Machine-learning estimates, not calculations

Task: estimate the surrogate HSE06 result for a nearest-neighbor pair of F in place of one C atom and Cl in place of one C atom in 4H-SiC.
Answer: reaction energy gain for Cl_C(+3) + F_C(+1) → Cl_C–F_C(+4) -0.14 eV

Q: What does ML-predicted HSE06 give for the W_Mo-O_i pair in bulk 2H-MoS2?
A: The E_B (neutral) is -0.04 eV.

Task: estimate the ML-predicted HSE06 result for P substituting for La immediately neighbouring C at a site normally held by O in hexagonal La2O3.
Answer: binding energy of the complex formed via C_O(+6) + P_La(+2) → C_O–P_La(+8) 0.23 eV

Q: What does ML-predicted HSE06 give for a complex of As replacing an O atom and substitutional Na on the Si sublattice in hafnon, HfSiO4 (remark: shallow levels aren't counted)?
A: The transition level above valence band (-3/-4) is 4.92 eV.

Q: What does ML-HSE06 give for Ca on Ga's site next to F on As's site in zinc-blende GaAs (remark: shallow levels aren't counted)?
A: The ε(+1/-1) referenced to the valence band edge is 0.96 eV.

Task: estimate the ML-predicted HSE06 result for interstitial Cl adjacent to As substituting for C in cubic diamond (C) (remark: shallow levels aren't counted).
Answer: location of ε(+1/0) above the valence band edge 2.87 eV

Task: estimate the surrogate HSE06 result for a copper atom at an interstitial site next to an iron interstitial in silicon.
Answer: binding energy associated with Cu_i(+1) + Fe_i(+1) → Cu_i–Fe_i(+2) -0.13 eV

Task: estimate the ML-estimated HSE06 result for B replacing a Ti atom next to substitutional F on the O sublattice in anatase TiO2 in I41/amd (remark: shallow levels aren't counted).
Answer: transition level for +1/0 relative to the VBM 0.81 eV

Task: estimate the ML-predicted HSE06 result for the Ba_B-V_N complex in BN in F-43m.
Answer: fixed-charge binding energy for Ba_B(+1) + v_N(+1) → Ba_B–v_N(+2) 4.53 eV

Q: What does ML-HSE06 give for Fe_Al–V_Al pair [-4] in Al2O3 in C2/m (θ-phase)?
A: The migration enthalpy is 2.43 eV.

Q: What does surrogate r2SCAN give for the Al_Zn-V_Zn pair in charge state -1 in ZnS (zinc-blende)?
A: The migration barrier is 1.63 eV.

Task: estimate the estimated HSE06 result for As substituting O and migrating via a O vacancy [-1] in monoclinic ZrO2.
Answer: long-range migration barrier 3.17 eV